formula	space group	functional	remark	result
amorphous Hf60Ti23Au17 oxynitride with 11% N	-	ML-r2SCAN+rVV10	a learned potential made the glass	material density 8.54 g/cc
La2TeS2	P-3	ML-r2SCAN+rVV10	without LO-TO splitting	maximum zone-center phonon frequency (no LO-TO splitting) 274 cm^-1